Estimated by a model fitted to DFT

Calculations on a ThNi2(0001)/A15 W(110) junction with ML-predicted r2SCAN+rVV10 yield an interfacial work of separation of 5.19 J m⁻².
With ML-predicted r2SCAN+rVV10, we obtain for a CoGe(100)/AgYTe2(001) junction (remark: this method failed a lab check: work of separation) an interfacial work of separation of 0.99 J m⁻².
Calculations on an Y4C5(110)/ScSe(100) junction with ML-predicted r2SCAN+rVV10 yield an interfacial work of separation of 1.16 J m⁻².
With ML-predicted r2SCAN+rVV10, we obtain for R-3m SrCN2(01-12) on P63/mmc AgCoO2(10-10) an interfacial work of separation of 0.97 J m⁻².
With ML-predicted r2SCAN+rVV10, we obtain for a Sr2NI(10-14)/CuInTe2(110) junction an interfacial work of separation of 0.62 J m⁻².
With ML-predicted r2SCAN+rVV10, we obtain for an AuSn4(010)/CrSBr(001) junction (remark: this method failed a lab check: work of separation) an interfacial work of separation of 0.23 J m⁻².
With ML-predicted r2SCAN+rVV10, we obtain for a TaO2(110)/ZnGeP2(100) junction (remark: this method failed a lab check: work of separation) an interfacial work of separation of 1.01 J m⁻².
With ML-predicted r2SCAN+rVV10, we obtain for Fm-3m Cs2TeBr6(111) on Fm-3m BaF2(111) an interfacial work of separation of 0.28 J m⁻².
With ML-predicted r2SCAN+rVV10, we obtain for a Pd3Sn(100)/SrTiO3(100) junction (remark: this method failed a lab check: work of separation) an interfacial work of separation of 1.85 J m⁻².
With ML-predicted r2SCAN+rVV10, we obtain for a Th(100)/Sm(0001) junction an interfacial work of separation of 2.11 J m⁻².
With ML-predicted r2SCAN+rVV10, we obtain for a MnIr(110)/cubic SrZrO3(100) junction (remark: this method failed a lab check: work of separation) an interfacial work of separation of 1.75 J m⁻².
With ML-predicted r2SCAN+rVV10, we obtain for a TaSi2(10-10)/Al(100) junction an interfacial work of separation of 2.77 J m⁻².